Estimates, from a fitted model

Columns: ML-estimated Debye temperature [K]; ML-estimated formation energy [eV per atom]; ML-estimated room-temperature thermal conductivity [W/(m K)]
As2 Lu1 Pd4 = 218 -0.75 7.8
Nd1 O6 Pb2 Ru1 (C2/m) = 275 -1.8 1.41
Bi1 La1 O1 S1 Te1 (P4/nmm) = 195 -1.8 1.20
As1.58Hf0.1Se0.39Zr0.9 = 347 -1.1 4.15
P63/mmc NbCu5Si2 = 394 -0.23 22.8
Ge2.14Sb1.996Te0.9278Ag3.7112Pb0.225 = 169 -0.02 7.5
Ge21 La2 Ti2 V6 = 393 -0.36 2.53
Co8 Cu5 = 402 0.05 93
Ti3Ge = 375 -0.48 12.5
Au1 K1 O8 Se2 = 232 -0.9 2.31
As5 Pd1 = 276 -0.14 5.2
Ag1 Ho1 S4 Sn1 = 231 -1.1 1.10
Cd2 Ho1 = 219 -0.38 27.0
Mn1 Ni1 Sn1 = 306 -0.22 24.5
As2 Ba1 Ta2 = 232 -0.71 5.7
ZrCuSb2 = 267 -0.53 17.6